Surrogate-model predictions for real and hypothetical materials:

We ran ML-r²SCAN+rVV10 on amorphous As8Sb41Te51 (at.%) (remark: a learned potential made the glass) and found that its E_form is 0.0 eV per atom.

We ran ML-r2SCAN meta-GGA on the Ge–Ba antisite pair in BaGeO3 (R-3) (charge: 0) and found that its energy required to interchange two atoms on nearby lattice sites is 5.2 eV.

When NbPtAu2 intermetallic (P4/mmm) is calculated with ML-r2SCAN meta-GGA, the bulk modulus K is 201 GPa.

When the (0001) surface plane of Ca2Ni3Rh intermetallic (R-3m) is calculated with ML-r²SCAN+rVV10, the WF is 2.7 eV.

We ran ML-r²SCAN+rVV10 on the (110) surface plane of lithium lanthanum selenide LiLaSe2 (P2_1/c) and found that its surface energy is 0.7 J/m².

We ran ML-r²SCAN+rVV10 on tantalum carbide (100)/monolayer platinum disulfide and found that its rigid work of separation is 1.3 J/m².

We ran ML-r2SCAN meta-GGA on a dilute Cu solute in Rh (Fm-3m) and found that its dissolution energy from the elemental solute is 0.3 eV.

We ran ML-HSE06 hybrid DFT on F on S's site in Be4P2S (P42/nmc) (remark: further charges may be stable) and found that its charge-state transition level (0/1-) referenced to the VBM is 1.9 eV.

We ran ML-r2SCAN meta-GGA on the (331) surface of NbTc2Sb (Fm-3m) and found that its surface energy is 2.2 J/m².

We ran ML-r2SCAN meta-GGA on the yttrium manganese oxide Y2MnO4 (Fd-3m) and found that its electron effective mass is 0.5 m0.

We ran ML-r2SCAN meta-GGA on LiCuAlBS4 (Pc) and found that its optical dielectric constant calculated with r2SCAN is 5.5.

When the point defect Bi_Se in BaB2Se4 (Cc) (in the growth that favours it most) is calculated with ML-r²SCAN+rVV10 with HSE06 band edges (remark: further charges may be stable), the E_form (EF at midgap) is 2.4 eV.

When the neutral point defect V_S in WSeS (R3m) (S-rich) is calculated with ML-r²SCAN+rVV10, the E_f is 3.4 eV.

When vanadium substituting for zinc in ZnTaO3F (P-1) (in the growth that favours it most) is calculated with ML-r²SCAN with HSE06 band edges (remark: further charges may be stable), the E_form (EF at midgap) is -0.1 eV.

When hexagonal ruthenium (10-11) on rhombohedral NaHoS2 (10-14) is calculated with ML-r²SCAN+rVV10 with HSE06 band edges (remark: this method failed a lab check; 4f levels left out), the Schottky barrier Φn is 0.7 eV.

When cubic ZrMo2 (110) on monoclinic arsenic triselenide (010) is calculated with ML-r²SCAN+rVV10 with HSE06 band edges (remark: this method failed a lab check), the Schottky barrier Φn is 1.2 eV.